Machine-learning estimates for materials that may not exist (not simulated directly):

crystal  method  remark  formation energy E$_{f}$ [eV atom⁻¹]
amorphous Al$_{0.55}$Zr$_{0.38}$Y$_{0.07}$O$_{0.676}$N$_{0.676}$  ML-r²SCAN+rVV10  a learned potential made the glass  -2.41
amorphous 42.8HfO$_{2}$-31.4SiO$_{2}$-13.2B$_{2}$O$_{3}$-12.6Ga$_{2}$O$_{3}$ (mol%)  ML-r²SCAN+rVV10  a learned potential made the glass  -2.95